Estimates for ideal, clean interfaces

tetragonal CdZnTe₂ (001) [zincblende (100)]/cubic barium fluoride (110) interface by ML-r2SCAN+rVV10 => work of separation 0.47 J m⁻²
rhombohedral yttrium oxyfluoride (0001)/layered antiperovskite Na₄OI₂ (001) interface by ML-r2SCAN+rVV10 => work of separation 0.18 J m⁻²
cubic scandium trialuminide (100)/CsCl-type PrCd (100) interface by ML-r2SCAN+rVV10 => work of separation 2.07 J m⁻²
P63/mmc Tm(10-10) on I41/amd TiO2(112) by ML-r2SCAN+rVV10 (remark: this method failed a lab check: work of separation) => work of separation 3.11 J m⁻²
rock-salt thorium monoselenide (100)/α-MoB (001) interface by ML-r2SCAN+rVV10 => work of separation 2.56 J m⁻²
R-3c LaCuO3(01-12) on Pnma LaRhO3(100) by ML-r2SCAN+rVV10 (remark: this method failed a lab check: work of separation) => work of separation 2.31 J m⁻²
cubic tantalum carbide (100)/monoclinic tantalum oxynitride (100) interface by ML-r2SCAN+rVV10 (remark: this method failed a lab check: work of separation) => work of separation 1.32 J m⁻²
Cmcm ScGe(010) on I41md TaAs(001) by ML-r2SCAN+rVV10 => work of separation 3.26 J m⁻²
monoclinic yttrium oxyorthogermanate (101̄)/monoclinic yttrium orthosilicate (101̄) interface by ML-r2SCAN+rVV10 => work of separation 2.17 J m⁻²
fcc platinum (111)/tetragonal V₃B₂ (100) interface by ML-r2SCAN+rVV10 => work of separation 5.78 J m⁻²
tetragonal barium hydride iodide (001)/orthorhombic Ca₃VN₃ (001) interface by ML-r2SCAN+rVV10 => work of separation 0.32 J m⁻²
tetragonal titanium aluminide (110)/tetragonal strontium orthotitanate (001) interface by ML-r2SCAN+rVV10 (remark: this method failed a lab check: work of separation) => work of separation 2.08 J m⁻²